Estimated by a model fitted to DFT

crystal, space group, case, functional, result
"SiGe, ordered as zinc blende (the real alloy is random)", -, Lu on Si's site next to Sb on Si's site, surrogate HSE06, binding energy of the 0 complex 0.22 eV
4H-SiC, -, substitutional Be on the Si sublattice next to substitutional Se on the C sublattice, ML-HSE06, fixed-charge binding energy for Be_Si(-1) + Se_C(+2) → Be_Si–Se_C(+1) 2.25 eV
2H-MoS2, P63/mmc, complex of As in place of one Mo atom and a Re_Mo substitution, surrogate HSE06, binding energy with pair and constituents neutral 1.14 eV
β-Si3N4, -, Nb-on-Si substitution and P substituting for N side by side, surrogate HSE06, defect-pair binding energy for Nb_Si(+1) + P_N(+2) → Nb_Si–P_N(+3) -0.27 eV
rhombohedral LaAlO3, -, Sr occupying one La site with a single C interstitial as its nearest neighbour, ML-predicted HSE06, binding energy at E_F = the conduction band's bottom -0.16 eV
wurtzite GaN, -, "extra, interstitial sodium atom beside barium at a gallium site", surrogate HSE06, binding energy for all-neutral constituents 2.94 eV
α-quartz SiO2, -, F_i-K_i complex, ML-estimated HSE06, binding energy for F_i(-1) + K_i(+1) → F_i–K_i(0) 1.52 eV
sapphire (Al2O3), -, Mg_Al-P_Al complex, ML-predicted HSE06, "energy lowering upon pairing, Mg_Al(-1) + P_Al(-2) → Mg_Al–P_Al(-3) -0.48 eV"
"Hf0.5Zr0.5O2 in hafnia's polar orthorhombic form, with Hf and Zr in alternate (001) planes", -, Al in place of one Hf atom paired with Sr on the Zr site, ML-HSE06, defect-pair binding energy for Al_Hf(0) + Sr_Zr(+1) → Al_Hf–Sr_Zr(+1) 1.46 eV
baddeleyite (ZrO2), -, nearest-neighbour configuration of the Na_i defect and a single Zr vacancy, estimated HSE06, binding energy for v_Zr(-4) + Na_i(+1) → v_Zr–Na_i(-3) 3.02 eV
zinc-blende InP, F-43m, 1NN complex of the Li_In substitutional defect with the Ta_In substitutional defect, ML-estimated HSE06, binding energy (Fermi level at mid-gap) 1.2 eV
bulk 2H-WSe2, -, Mn atom at an interstitial site beside Cl on the Se site, ML-HSE06, binding energy of the pair in charge state +1 0.44 eV
rutile GeO2, -, Hf_Ge-Sn_Ge pair, estimated HSE06, binding energy (positive if they attract) (Fermi level at mid-gap) -0.02 eV
BN, F-43m, Cl_N substitutional defect as a nearest neighbour of substitutional W on the B site, ML-predicted HSE06, charge-conserving binding energy for Cl_N(+2) + W_B(+2) → Cl_N–W_B(+4) -2.26 eV
ceria (CeO2), Fm-3m, Al_Ce-Li_Ce pair, estimated HSE06, binding energy for Al_Ce(-1) + Li_Ce(-3) → Al_Ce–Li_Ce(-4) 0.18 eV
"hafnon, HfSiO4", -, first-neighbour pair formed by one Sc atom in place of a host Hf atom and one Al atom in place of a host Si atom, estimated HSE06, binding energy (positive if they attract) (between neutral defects) 0.47 eV